66TeO2–21GeO2–13WO3 glass (mol%) was studied in ML-r²SCAN (remark: a learned potential made the glass), where its static dielectric constant equals 18.5.

Within ML-r2SCAN+rVV10, SrPr2Cu2 in Cmmm is found to have a shear modulus of 12.2 GPa.

the InP–In0.625Al0.3125Ga0.0625As heterointerface on InP(110) was studied in ML-HSE06+SOC (remark: this method failed a lab check), where its electron barrier from the first layer into the second equals 0.00 eV.

HgRhLa in P-62m, no. 189 was studied in ML-PBEsol, where its bulk modulus equals 96 GPa.